Surrogate-model predictions

R-3m TlSbTe2(0001) on R-3c NdAlO3(10-14) by ML-predicted r²SCAN+rVV10 => work of separation 0.27 J/m²